- AgVCl6 in R-3m: ML-r2SCAN + SOC SOC-induced spin-splitting parameter α (conduction band) 0.0000 eV Å
- Ag3AcP2O8 in C2/m: ML-r2SCAN + SOC SOC-induced spin-splitting parameter α (conduction band) 0.0000 eV Å
- NaYS2 in Pba2: ML-r2SCAN + SOC SOC-induced spin-splitting parameter α (conduction band) 0.0521 eV Å
- TiSn2Cl8 in C2/m: ML-r2SCAN + SOC SOC-induced spin-splitting parameter α (conduction band) 0.0000 eV Å
- LuMgCuO4 in Cmcm: ML-r2SCAN + SOC SOC-induced spin-splitting parameter α (conduction band) 0.0000 eV Å
- BaAg2GeTeS3 in Cm: ML-r2SCAN + SOC SOC-induced spin-splitting parameter α (conduction band) 0.1177 eV Å
- K2Tl4V3AsCl14 in R-3: ML-r2SCAN + SOC SOC-induced spin-splitting parameter α (conduction band) 0.0000 eV Å
- Li2ZrSe3 in C2/m: ML-r2SCAN + SOC SOC-induced spin-splitting parameter α (conduction band) 0.0000 eV Å
- ZrCdKF7 in Cmcm: ML-r2SCAN + SOC SOC-induced spin-splitting parameter α (conduction band) 0.0000 eV Å
- Ti3H16C10S3N2O3 in I-4m2: ML-r2SCAN + SOC SOC-induced spin-splitting parameter α (conduction band) 0.0525 eV Å
- Sn2Bi2S7 in Fd-3m: ML-r2SCAN + SOC SOC-induced spin-splitting parameter α (conduction band) 0.0000 eV Å
- Sn32H30Bi2 in P-1: ML-r2SCAN + SOC SOC-induced spin-splitting parameter α (conduction band) 0.0000 eV Å
- LaAgP2Se6 in P-31c: ML-r2SCAN + SOC SOC-induced spin-splitting parameter α (conduction band) 0.0000 eV Å
- Na3Cd2Ag3Te5 in Pca21: ML-r2SCAN + SOC SOC-induced spin-splitting parameter α (conduction band) 0.1849 eV Å
- Sr2Rb3F7 in Pc: ML-r2SCAN + SOC SOC-induced spin-splitting parameter α (conduction band) 0.0650 eV Å
- Pb4Ni4FeMgF20 in P-3: ML-r2SCAN + SOC SOC-induced spin-splitting parameter α (conduction band) 0.0000 eV Å
- C4H12ClN in P4/nmm: ML-r2SCAN + SOC SOC-induced spin-splitting parameter α (conduction band) 0.0000 eV Å
- Ti3Si4GeO4F24 in R3: ML-r2SCAN + SOC SOC-induced spin-splitting parameter α (conduction band) 0.0556 eV Å
- InBiAsS3 in P21/c: ML-r2SCAN + SOC SOC-induced spin-splitting parameter α (conduction band) 0.0000 eV Å
- HgSr2Sb2 in Cmc21: ML-r2SCAN + SOC SOC-induced spin-splitting parameter α (conduction band) 0.6021 eV Å
- CsYThCl6 in P-31c: ML-r2SCAN + SOC SOC-induced spin-splitting parameter α (conduction band) 0.0000 eV Å
- LiCe2N3 in Immm: ML-r2SCAN + SOC SOC-induced spin-splitting parameter α (conduction band) 0.0000 eV Å
- VInZnO4 in C2/m: ML-r2SCAN + SOC SOC-induced spin-splitting parameter α (conduction band) 0.0000 eV Å
- Ag2HfF8 in P21/c: ML-r2SCAN + SOC SOC-induced spin-splitting parameter α (conduction band) 0.0000 eV Å
- Ag3InS3 in P21/c: ML-r2SCAN + SOC SOC-induced spin-splitting parameter α (conduction band) 0.0000 eV Å
- CaHPO3·H2O in P21/c: ML-r2SCAN + SOC SOC-induced spin-splitting parameter α (conduction band) 0.0000 eV Å
- seleninyl fluoride in P21/c: ML-r2SCAN + SOC SOC-induced spin-splitting parameter α (conduction band) 0.0000 eV Å
- InAgK2F6 in Fm-3m: ML-r2SCAN + SOC SOC-induced spin-splitting parameter α (conduction band) 0.0000 eV Å
- Ga2LiRbH8 in R-3: ML-r2SCAN + SOC SOC-induced spin-splitting parameter α (conduction band) 0.0000 eV Å
- B7H16N6O3 in P21/c: ML-r2SCAN + SOC SOC-induced spin-splitting parameter α (conduction band) 0.0000 eV Å
- SrGaBO3F2 in P63/m: ML-r2SCAN + SOC SOC-induced spin-splitting parameter α (conduction band) 0.0000 eV Å
- AlTeSe2 in P1: ML-r2SCAN + SOC SOC-induced spin-splitting parameter α (conduction band) 0.3442 eV Å